# Estimates from a network trained on simulations (not calculations)

Calculations on Zn0.1875Mg0.8125S0.1875Se0.8125/In0.6875Ga0.3125As on InP(110) with ML-HSE06 + SOC yield an estimated band gap E$_g$ of In$_{0.6875}$Ga$_{0.3125}$As of 0.51 eV.
Calculations on InP/In0.8125Al0.1875As0.6875P0.3125 on AlAs(001) with ML-HSE06 + SOC yield an estimated band gap E$_g$ of In$_{0.8125}$Al$_{0.1875}$As$_{0.6875}$P$_{0.3125}$ of 1.1 eV.
With ML-HSE06 + SOC, we obtain for GaSb/In0.0625Ga0.9375As0.25Sb0.75 on GaAs(001) an estimated band gap E$_g$ of In$_{0.0625}$Ga$_{0.9375}$As$_{0.25}$Sb$_{0.75}$ of 0.53 eV.
With ML-HSE06 + SOC, we obtain for an AlAs/Ge$_{0.875}$Si$_{0.125}$ heterostructure (substrate: Si$_{0.5}$Ge$_{0.5}$(110)) an estimated band gap E$_g$ of Si$_{0.125}$Ge$_{0.875}$ of 0.7 eV.
Calculations on an In$_{0.375}$Ga$_{0.625}$As$_{0.8125}$Sb$_{0.1875}$/Ga$_{0.4375}$In$_{0.5625}$As heterostructure (substrate: InP(001)) with ML-HSE06 + SOC yield an estimated band gap E$_g$ of In$_{0.5625}$Ga$_{0.4375}$As of 0.60 eV.
Calculations on a Ga$_{0.5}$In$_{0.5}$As/In$_{0.125}$Al$_{0.125}$Ga$_{0.75}$As$_{0.9375}$Sb$_{0.0625}$ heterostructure (substrate: In$_{0.9375}$Ga$_{0.0625}$P(001)) with ML-HSE06 + SOC yield an estimated band gap E$_g$ of In$_{0.125}$Al$_{0.125}$Ga$_{0.75}$As$_{0.9375}$Sb$_{0.0625}$ of 0.8 eV.
With ML-HSE06 + SOC, we obtain for Al0.8125Ga0.1875N/Mg0.25Cd0.25Zn0.5O on GaN(0001) an estimated band gap E$_g$ of Mg$_{0.25}$Cd$_{0.25}$Zn$_{0.5}$O of 2.5 eV.
With ML-HSE06 + SOC, we obtain for MgSe0.8125Te0.1875/Zn0.1875Mg0.8125Se on InP(001) an estimated band gap E$_g$ of Zn$_{0.1875}$Mg$_{0.8125}$Se of 3.2 eV.